SrSe (strontium selenide) (No. 225) | ML-r2SCAN and r2SCAN+rVV10 | highest polar LO phonon frequency: 200 cm⁻¹
Li₂Al₂VO₅ (No. 160) | ML-r2SCAN+U and HSE06 | highest polar LO phonon frequency: 835 cm⁻¹
CaBiO2Br (Cmcm) | ML-DFT (r2SCAN) | highest polar LO phonon frequency: 588 cm⁻¹
Be₂Zn₅CdSe₆S₂ (No. 160) | ML-r2SCAN+rVV10 and r2SCAN | highest polar LO phonon frequency: 534 cm⁻¹
Ca₂YMoO₅N (No. 36) | ML-DFT (r2SCAN) | highest polar LO phonon frequency: 998 cm⁻¹
In₂GeCl₆ (No. 225) | ML-r2SCAN+rVV10 and HSE06 | highest polar LO phonon frequency: 299 cm⁻¹
ClO₂F (chloryl fluoride) (No. 19) | ML-r2SCAN and r2SCAN+rVV10 | highest polar LO phonon frequency: 1206 cm⁻¹
LaYV₂O₇F₂ (No. 4) | ML-DFT (r2SCAN) | highest polar LO phonon frequency: 989 cm⁻¹